C16H12ClFO2S (space group P-1) by ML-r2SCAN => electron effective mass m_n* (density of states) 7 m_0
AlAg5S4 (space group Ama2) by ML-r2SCAN+rVV10 => electron effective mass m_n* (density of states) 0.21 m_0